Approximate values: calculated results with some random noise added.

Result for Mn replacing Al or In at the interface of In<sub>0.5</sub>Al<sub>0.5</sub>As grown on InP(001) (1.43×10¹⁴ atoms/cm²), approximate HSE level, segregation energy (from the interior of InP): 0.0 eV.
With approximate PBE0, the transition level above valence band (-1/-2) for the Si-Ti pair (Si<sub>Hf</sub>–Ti<sub>Hf</sub>) in orthorhombic HfO<sub>2</sub> (Pca2<sub>1</sub>) is 5.62 eV.
The segregation energy (from the interior of Si0.5Ge0.5) that approximate r²SCAN assigns to the Si<sub>0.5</sub>Ge<sub>0.5</sub>/Si(110) interface containing Br interstitials (0.6×10¹⁴ atoms/cm²) (remark: another sort of site lies lower; the alloy is an ordered stand-in) is about 0.12 eV.
The metastable transition level below conduction band (0/-1) for the Ti-O pair (Ti<sub>Hf</sub>–O<sub>i</sub>) in monoclinic HfO<sub>2</sub>, according to approximate HSE, is about 3.1 eV.
Next is the Se-doped a-Ti<sub>0.50</sub>Si<sub>0.50</sub>/Si contact (wide sample 1, dopant on Si site 8 in plane 3, coordination: 1 Ti + 4 Si), where approximate r²SCAN (VASP, relaxed) puts the shift of the electron barrier at about -0.22 eV.
The migration barrier (in all three dimensions) obtained with approximate HSE for vacancy-mediated Mg diffusion on the B sublattice in zincblende BN (net charge -4) (remark: The guest and the vacancy have formal charges of one sign, so they may repel, and be kept together only by the definition) is 3.71 eV.
The predicted transition level above valence band (+1/0) for the Be-Hf pair (Be<sub>Ga</sub>–Hf<sub>Ga</sub>) in monoclinic Ga<sub>2</sub>O<sub>3</sub>, using approximate HSE, is 0.57 eV.
Q: What is the approximate r²SCAN migration barrier (within the (0 0 1) plane) for diffusion of interstitial Zr in bulk 2H-MoS<sub>2</sub> (doubly positive, unpaired electrons: 2) (remark: r2SCAN's barrier changed by -0.22 eV from the smaller supercell to the larger, so it may not be converged in the cell's size; The lowest form's or the saddle's largest moves, in the smaller cell and then in HSE06, add up to over 0.8 Å, so HSE06's value is less sure)? A: 1.4 eV.
Result for Al substituting for Ge or Si at the Si<sub>0.75</sub>Ge<sub>0.25</sub>/Si(110) heterointerface (0.6×10¹⁴ atoms/cm²) (remark: the alloy is an ordered stand-in), approximate r²SCAN level, segregation energy (from the interior of Si): about -0.09 eV.
The table lists the approximate r²SCAN+rVV10 with HSE06 band edges conduction offset (film less substrate) for NdPdBi(110) [F-43m] covered by CdTe(110) [F-43m] (remark: 4f levels left out) as -0.6 eV.
Within the approximate HSE approximation, the metastable transition level above valence band (+3/+2) for the S-W pair (S<sub>O</sub>–W<sub>Hf</sub>) in baddeleyite-type HfO<sub>2</sub> (remark: a level of S_O–W_Hf may be missing) takes the value about 1.19 eV.
We report the approximate r²SCAN migration barrier (within the (0 0 1) plane) for vacancy-mediated N diffusion on the O sublattice in hexagonal La<sub>2</sub>O<sub>3</sub> (singly positive) as 1.11 eV.
For the Er/AlN(000-1) interface (remark: this method failed its lab check; 4f levels left out), the approximate r²SCAN with HSE06 band edges electron barrier is about 2.12 eV.
The approximate PBE0 data give the transition level above valence band (+1/0) for the Ga-Cu pair (Ga<sub>Si</sub>–Cu<sub>i</sub>) in quartz (SiO<sub>2</sub>) (P3<sub>2</sub>21) as 2.9 eV.
The approximate r²SCAN functional places the segregation energy (from the interior of GaAs) for Ge replacing Al or Ga at the interface of Al<sub>0.25</sub>Ga<sub>0.75</sub>As grown on GaAs(001) (1.56×10¹⁴ atoms/cm²) at about 0.0 eV.
Within the approximate r²SCAN approximation, the partition energy (inside Al0.5Ga0.5As less inside GaAs) for Be in place of Al or Ga at the interface of Al0.5Ga0.5As on GaAs(001) (1.56×10¹⁴ per cm²) takes the value about 0.02 eV.
What does approximate r²SCAN with HSE06 band edges give for the hole barrier of OsZr on amorphous HfSiO4 (remark: a learned potential made the glass; doubtful)? about 4.38 eV.
For the solute-vacancy binding energy (positive if they attract) for Pt migration by the vacancy mechanism in Ti (P63/mmc, hcp, on Ti's site, paired with a vacancy of Ti), the approximate r²SCAN value is about 0.17 eV.
